Learned estimates of DFT results for real and hypothetical materials (not simulated directly).

Within ML-DFT (r2SCAN), Ga₃AuSr₂ (space group No. 187) is found to have a Drude plasma frequency of 4.37 eV.
Within ML-HSE06 with spin–orbit coupling, the InP–Ge heterointerface, pseudomorphic on Si(001) (remark: this method failed a lab check) is found to have a hole barrier from InP into Ge of -0.82 eV.
Within ML-DD-RSH-CAM, a S vacancy defect (VS) in TiLi₂K₂S₄ (space group No. 132) (remark: further charges may be stable) is found to have an ε(0/−) − Ev of 4.33 eV.
Within ML-DFT (r2SCAN), ordered Ta₀.₅Nb₀.₅Mo₃ (space group No. 123) is found to have a bulk modulus K of 255 GPa.